Formula; Symmetry; Case; Method; Remark; Result
PtTe₂ monolayer contacted by ZrSiTe; -; -; ML-r2SCAN+rVV10 with HSE06 band edges; this method failed a lab check; n-type SBH 0.95 eV
orthorhombic NaNp₄O₁₂; No. 71; -; ML-r²SCAN; -; estimated band gap 0.03 eV
orthorhombic Al₂MnO₄; No. 65; -; ML-r2SCAN+U; without LO-TO splitting; maximum zone-center phonon frequency (no LO-TO splitting) 768 cm⁻¹
GeSe2; C2/m; O on Se's site, in the growth that favours it most; ML-r2SCAN+rVV10 with HSE06 band edges; further charges may be stable; ΔHf (EF = E_VBM + Eg/2) 0.67 eV
crystalline W₃AlN₄–amorphous HfSiO₄ interface, interfacial oxygen 7 nm⁻²; -; -; ML-r²SCAN; a learned potential made the glass; rigid work of separation 2.87 J m-2
monoclinic AuPdSi₂; No. 11; -; ML-r²SCAN; -; estimated band gap 0.00 eV
La₁₄.₇Sc₁₃.₁Si₁₃.₁O₄₁.₄N₁₇.₇ glass; -; -; ML-r²SCAN; a learned potential made the glass; form. energy -2.83 eV atom⁻¹
Sc12Ni6In; Im-3; -; ML-r²SCAN; -; bare plasma frequency ωpl 1.63 eV
monoclinic CaInTaO₅; No. 15; -; ML-r²SCAN; -; formation energy -2.76 eV atom⁻¹
AlAs₀.₁₈₇₅Sb₀.₈₁₂₅/In₀.₂₅Al₀.₁₈₇₅Ga₀.₅₆₂₅Sb heterostructure grown on GaSb(001); -; -; ML-HSE06 with spin–orbit coupling; this method failed a lab check; valence-band edge of the first layer above that of the second layer -0.53 eV
amorphous Ti47Si18Ta12Zr23; -; -; ML-r²SCAN; a learned potential made the glass; energy of formation from the elements -0.20 eV atom⁻¹
In₀.₅Ga₀.₅P/Al₀.₈₇₅Ga₀.₁₂₅As₀.₈₁₂₅P₀.₁₈₇₅ heterostructure grown on InAs(001); -; -; ML-HSE06 with spin–orbit coupling; this method failed a lab check; conduction-band edge of the second layer above that of the first layer 0.17 eV